These calculated values have been blurred a little, so none is exact

{"compound": "MgO", "space_group": "Fm-3m", "system": "1NN complex of Na on the Mg sublattice with B at a site normally held by Mg", "method": "approximate HSE06", "energy released by the reaction B_Mg(0) + Na_Mg(-1) → B_Mg–Na_Mg(-1) [eV]": 0.69}
{"compound": "polar orthorhombic HfO2", "system": "La substituting for Hf directly beside La on the Hf sublattice", "method": "approximate HSE06", "remark": "the host may rearrange around La_Hf–La_Hf(+2); the host may rearrange around La_Hf(+2)", "binding energy (positive if they attract) (Fermi level at the host's own trapped hole's level) [eV]": 0.02}
{"compound": "β-Ga2O3", "space_group": "C2/m", "system": "O monovacancy and a single C atom replacing O side by side", "method": "approximate HSE06", "remark": "C_O–v_O(+6) may not be converged; the host may rearrange around C_O–v_O(+4); the host may rearrange around C_O–v_O(+6)", "thermodynamic +6/+4 level above the valence band [eV]": 1.55}
{"compound": "Al2O3", "space_group": "C2/m", "system": "In migration by the interstitial mechanism, θ-phase, charge +1", "method": "approximate HSE06", "diffusion barrier (along [0 1 0]) [eV]": 1.54}
{"compound": "α-quartz SiO2", "system": "N-on-O substitution and a single C atom replacing Si side by side", "method": "approximate HSE06", "remark": "the host may rearrange around C_Si–N_O(+1)", "+1/0 level below the conduction band minimum [eV]": 5.45}
{"compound": "monoclinic ZrO2", "space_group": "P21/c", "system": "complex of carbon replacing an oxygen atom and yttrium at a zirconium site", "method": "approximate HSE06", "remark": "C_O–Y_Zr(+5) may not be converged", "+5/+3 level relative to the VBM [eV]": 2.36}
{"compound": "wurtzite GaN", "space_group": "P63mc", "system": "C at a site normally held by N adjacent to substitutional S on the N site", "method": "approximate HSE06", "binding energy with the Fermi level at mid-gap [eV]": 0.32}
{"compound": "tetragonal SrTiO3", "space_group": "I4/mcm", "system": "first-neighbour pair formed by a vacant Sr site and the Na_Sr substitutional defect", "method": "approximate HSE06", "remark": "sensitive to the host's soft mode; the perfect host can distort, which the reference lacks", "defect-pair binding energy for Na_Sr(-1) + v_Sr(-2) → Na_Sr–v_Sr(-3) [eV]": -0.11}